Estimates for ideal, clean interfaces

a Rh(111)/IrSi(011) junction was studied in surrogate r2SCAN+rVV10, where its ideal work of separation (W_sep) equals 4 J m⁻².
Within surrogate r2SCAN+rVV10, a PtSi(011)/tetragonal HfO2(001) junction (remark: this method failed a lab check: work of separation) is found to have an ideal work of separation (W_sep) of 1.4 J m⁻².
Im-3m W(111) on R32 Ni3S2(21-31) was studied in surrogate r2SCAN+rVV10, where its ideal work of separation (W_sep) equals 3.5 J m⁻².
Within surrogate r2SCAN+rVV10, NiAl(110) on Al2O3(11−20) (corundum structure) (remark: this method failed a lab check: a work of adhesion's change between two substrates) is found to have a separation work of 1.8 J m⁻².